Machine-learning estimates, not calculations

Within surrogate HSE, an In–Cl defect pair (In_C–Cl_i) in cubic C (carbon) in Fd-3m is found to have a binding energy of the complex (In_C^1- + Cl_i^1+ ⇌ (In_C-Cl_i)^0, positive if bound) of 2.23 eV.

Within ML-HSE, a Te–Mn defect pair (Te_O–Mn_i) in baddeleyite (zirconia) is found to have a binding energy of the complex (Te_O^0 + Mn_i^1- ⇌ (Te_O-Mn_i)^1-, positive if bound) of 0.49 eV.

A vacancy–Cl defect pair (V_Ti–Cl_i) in anatase (titanium dioxide) was studied in estimated HSE, where its binding energy of the complex (V_Ti^4- + Cl_i^1+ ⇌ (V_Ti-Cl_i)^3-, positive if bound) equals 1.57 eV.

A P–Ta defect pair (P_O–Ta_Sc) in C-type scandium oxide was studied in ML-predicted HSE, where its binding energy of the complex (P_O^1- + Ta_Sc^1- ⇌ (P_O-Ta_Sc)^2-, positive if bound) equals 0.76 eV.

Within ML-predicted HSE, a Ca–Ge defect pair (Ca_Zr–Ge_Hf) in monoclinic ordered Hf0.5Zr0.5O2 in Pc (an ordered alloy) is found to have a binding energy of the complex (Ca_Zr^0 + Ge_Hf^0 ⇌ (Ca_Zr-Ge_Hf)^0, positive if bound) of 0.82 eV.

A Ba–H defect pair (Ba_Ga–H_i) in GaP (gallium phosphide) was studied in surrogate HSE, where its binding energy of the complex (Ba_Ga^1- + H_i^1- ⇌ (Ba_Ga-H_i)^2-, positive if bound) equals -0.17 eV.

Ni on Ga's site next to interstitial vanadium (V, which isn't a vacancy) in wurtzite GaN in P63mc was studied in ML-predicted HSE, where its binding energy of the complex (neutral pair from neutral constituents, positive if bound) equals 3.24 eV.

Within surrogate HSE, an Ag–Na defect pair (Ag_Ga–Na_Ga) in β-gallium oxide is found to have a binding energy of the complex (Ag_Ga^0 + Na_Ga^0 ⇌ (Ag_Ga-Na_Ga)^0, positive if bound) of 1.1 eV.

A Pt–Ru defect pair (Pt_Si–Ru_Si) in Si (silicon) was studied in ML-predicted HSE, where its binding energy of the complex (Fermi energy at the valence band edge, positive if bound) equals 0.44 eV.

N on B's site next to a vacancy of B in h-BN in P63/mmc was studied in ML-predicted HSE, where its binding energy of the complex (N_B^0 + V_B^3- ⇌ (N_B-V_B)^3-, positive if bound) equals 0.94 eV.

C on O's site next to Si on Zn's site in wurtzite ZnO in P63mc was studied in ML-predicted HSE, where its binding energy of the complex (C_O^1- + Si_Zn^2+ + e⁻ ⇌ (C_O-Si_Zn)^0, positive if bound) equals 1.73 eV.

A Sc–Zr defect pair (Sc_Zn–Zr_Zn) in zinc-blende ZnS was studied in estimated HSE, where its binding energy of the complex (Sc_Zn^1+ + Zr_Zn^0 ⇌ (Sc_Zn-Zr_Zn)^1+, positive if bound) equals 0.32 eV.

A F–Li defect pair (F_O–Li_i) in alpha-quartz silica was studied in ML-HSE, where its binding energy of the complex (Fermi energy at the conduction band edge, positive if bound) equals -0.03 eV.

An Ag–C defect pair (Ag_Mg–C_i) in MgO (magnesium oxide) was studied in surrogate HSE, where its binding energy of the complex (Ag_Mg^1- + C_i^2+ ⇌ (Ag_Mg-C_i)^1+, positive if bound) equals 1.81 eV.

Within ML-HSE, an As–Se defect pair (As_B–Se_As) in cubic boron arsenide in F-43m is found to have a binding energy of the complex (As_B^0 + Se_As^1- ⇌ (As_B-Se_As)^1-, positive if bound) of 1.17 eV.

Within surrogate HSE, a hafnium divacancy (V_Hf–V_Hf) in m-hafnium oxide is found to have a binding energy of the complex (neutral pair from neutral constituents, positive if bound) of 1.13 eV.

Within estimated HSE, B on Si's site next to La on Si's site in beta-Si3N4 in P63/m is found to have a binding energy of the complex (B_Si^0 + La_Si^0 ⇌ (B_Si-La_Si)^0, positive if bound) of 1.6 eV.

An Al–Sc defect pair (Al_Ga–Sc_Ga) in monoclinic InGaZnO4 (IGZO) in P2/m (an ordered alloy) was studied in ML-predicted HSE, where its binding energy of the complex (Fermi energy at the conduction band edge, positive if bound) equals 0.04 eV.

Within estimated HSE, a vacancy–F defect pair (V_In–F_i) in CuAu-type In0.5Ga0.5As (an ordered alloy) is found to have a binding energy of the complex (Fermi energy at mid-gap, positive if bound) of 1.07 eV.

A W–vacancy defect pair (W_Cd–V_Te) in CdTe (cadmium telluride) was studied in ML-HSE, where its binding energy of the complex (Fermi energy at the valence band edge, positive if bound) equals -1.01 eV.

Within ML-predicted HSE, Sn on Mo's site next to interstitial Cu in 2H-MoS2 in P63/mmc is found to have a binding energy of the complex (Fermi energy at the conduction band edge, positive if bound) of 0.78 eV.

Within surrogate HSE, a S–Cl defect pair (S_O–Cl_i) in sinoite (disilicon dinitride oxide) is found to have a binding energy of the complex (S_O^0 + Cl_i^0 ⇌ (S_O-Cl_i)^0, positive if bound) of 0.85 eV.

A Ga–K defect pair (Ga_Be–K_i) in wurtzite beryllium oxide was studied in ML-HSE, where its binding energy of the complex (Fermi energy at the conduction band edge, positive if bound) equals 1.35 eV.

Within surrogate HSE, a C–H defect pair (C_Ge–H_i) in hexagonal germanium dioxide is found to have a binding energy of the complex (neutral pair from neutral constituents, positive if bound) of 1.68 eV.